Estimates, from a fitted model

# ML-estimated characteristic Debye temperature [K]; ML-estimated thermal expansion coefficient α [10⁻⁶/K]; ML-estimated fusion temperature [kelvins]; ML-estimated average volume per atom [Å³]
TiGa9Rh2: 297 14.7 1041 15.90
CaRu4As3 (No. 62): 335 11.1 1682 16.16
RbAs2 (No. 227): 159 29.7 943 33.4
Mo0.65Ta0.35: 363 5.5 2861 16.52
Zr3.3Sn0.7 (No. 223): 261 9.3 1873 22.5
CeCuGe2: 306 14.6 1431 19.47
Sn1.9Zn0.1Pb0.951: 150 18.7 483 29.1
Nb3Ni: 360 7.9 1807 16.29
AgCoCl3: 168 20.6 668 21.7
Na5Sr2O6: 428 21.9 1274 14.43
Cs2Ti2Sb2O: 155 20.9 1278 29.1
TiSiO4: 727 4.9 1677 10.76
EuBiSSeO: 209 12.6 1382 22.0
MoFeAs2: 369 11.6 1486 15.08
Li2Ca4Ga2SiGe5: 337 16.5 1132 21.3
B3I: 404 11.5 1629 15.26